Rough figures, taken from calculations and perturbed at random.

The metastable acceptor ionization energy (0/-) that approximate DFT-r2SCAN assigns to the N-vacancy pair (N<sub>Se</sub>–V<sub>Se</sub>) in zinc blende ZnSe is 0.99 eV.
Note that the approximate r2SCAN with HSE06 band edges Schottky barrier height for holes for the ScPd<sub>3</sub>/6H-SiC(0001) metal-semiconductor junction (remark: this method failed its lab check) is 1.56 eV.
Our approximate DFT-HSE06 estimate of the segregation energy relative to bulk silicon for substitutional Te on Ge or Si sites at the Si<sub>0.5</sub>Ge<sub>0.5</sub>/Si(110) interface (1.19×10¹⁴/cm²) (remark: the alloy is an ordered stand-in) is about -0.1 eV.
In the approximate DFT-HSE06 description of the S-H pair (S<sub>N</sub>–H<sub>i</sub>) in wurtzite gallium nitride (P6<sub>3</sub>mc, No. 186), the metastable donor ionization energy (+/0) is about 1.8 eV.
According to approximate DFT-r2SCAN, the migration barrier E<sub>m</sub> in the [0 1 0] direction for Li hopping between interstitial positions in IGZO (InGaZnO<sub>4</sub>) (P2/m, No. 10, ordered crystalline, q = +1) equals about 0.29 eV.
Approximate PBE0 E<sub>bind</sub> ((Sr<sub>Hf</sub>–V<sub>O</sub>)<sup>2+</sup> formed from Sr<sub>Hf</sub><sup>0</sup> + V<sub>O</sub><sup>2+</sup>, energy cost of separating the pair) for the Sr-vacancy pair (Sr<sub>Hf</sub>–V<sub>O</sub>) in ferroelectric orthorhombic hafnium oxide (remark: the host may rearrange around Sr_Hf–v_O(+2)): 0.87 eV.
The table lists the approximate HSE06 + spin-orbit coupling electron barrier from MgS<sub>0.375</sub>Te<sub>0.625</sub> into AlSb for a MgSTe (Te fraction 0.625)/AlSb heterostructure, coherently strained to (110)-oriented AlSb (remark: this method failed a lab check: barrier for electrons) as 0.4 eV.
Using approximate DFT-r2SCAN, we find that the dopant energy in bulk Si relative to bulk Si<sub>0.75</sub>Ge<sub>0.25</sub> for interstitial Br at the Si/Si<sub>0.75</sub>Ge<sub>0.25</sub>(001) interface (1.66×10¹⁴/cm²) (remark: the alloy is an ordered stand-in) is -0.09 eV.
Estimated shift in band alignment of In<sub>0.5</sub>Al<sub>0.5</sub>As with respect to In<sub>0.5</sub>Ga<sub>0.5</sub>As for an interfacial Fe impurity occupying the Al, Ga or In site in the In<sub>0.5</sub>Al<sub>0.5</sub>As-on-In<sub>0.5</sub>Ga<sub>0.5</sub>As(001) heterostructure (1.44×10¹⁴/cm²) (approximate DFT-HSE06): about 0.01 eV.
The table lists the approximate DFT-HSE06 segregation energy relative to bulk silicon for substitutional Sb on Ge or Si sites at the Ge/Si(111) interface (1.95×10¹⁴/cm²) as 0.06 eV.
Result for Li hopping between interstitial positions in gallium phosphide (GaP) (F-43m, No. 216, zinc-blende, q = +1), approximate DFT-r2SCAN level, E<sub>m</sub> (3D): about 0.7 eV.
The approximate r2SCAN+rVV10 with HSE06 band edges prediction for the electron barrier from InSe into InN of hexagonal InN(0001)A/InSe(0001) (P-6m2) is about -1.35 eV.
The approximate DFT-HSE06 prediction for the highest transition-state energy among solute hops of the C–vacancy pair moving on the O sublattice in hafnium silicate (HfSiO<sub>4</sub>) (I4<sub>1</sub>/amd, No. 141, zircon-type, q = -2) (remark: At the highest saddle the closed shell isn't the lowest electronic state) is 3.40 eV.
The E<sub>bind</sub> (n-type limit, E<sub>F</sub> = E<sub>c</sub>, energy cost of separating the pair) that approximate DFT-HSE06 assigns to Sn on Zn's site next to interstitial H in wurtzite ZnO (P63mc) is about 0.84 eV.
Going by approximate r2SCAN+rVV10, the work of separation for Os(0001) on a tetragonal zirconia-structured ZrO<sub>2</sub>(101) substrate (remark: this method failed a lab check: a work of adhesion's change between two substrates) should be about 1.68 J/m2.
According to approximate HSE06 + spin-orbit coupling, the hole barrier from GaAs<sub>0.8125</sub>Sb<sub>0.1875</sub> into AlAs for GaAs0.8125Sb0.1875/AlAs on Al0.875Ga0.125As(001) equals 0.89 eV.
For a system consisting of a GaAsSb (Sb fraction 0.6875)/InAlAs (In fraction 0.625) heterostructure, coherently strained to (001)-oriented InP, the approximate HSE06 + spin-orbit coupling hole barrier from GaAs<sub>0.3125</sub>Sb<sub>0.6875</sub> into In<sub>0.625</sub>Al<sub>0.375</sub>As is about 0.9 eV.
